These calculated values have been blurred a little, so none is exact

At the approximate HSE06 level, a Ge_Si substitution next to Si on the C site in 4H-SiC (remark: Ge_Si–Si_C(0) can rearrange into a lower defect) shows a neutral complex dissociation energy of 0.23 eV.
According to approximate HSE06, the Be-on-In substitution with a vacancy on the In sublattice as its nearest neighbour in ZB InP (remark: Be_In–v_In(0) can rearrange into a lower defect; the host may rearrange around Be_In–v_In(0); Be_In–v_In can rearrange into a lower defect; v_In(0) can rearrange into a lower defect; the host may rearrange around v_In(0); v_In can rearrange into a lower defect) has a binding energy of the neutral pair of 1.3 eV.
According to approximate HSE06, the Lu-on-Hf substitution with Ti substituting for Hf as its nearest neighbour in baddeleyite-type HfO2 has a complex binding energy for total charge +2 of -0.14 eV.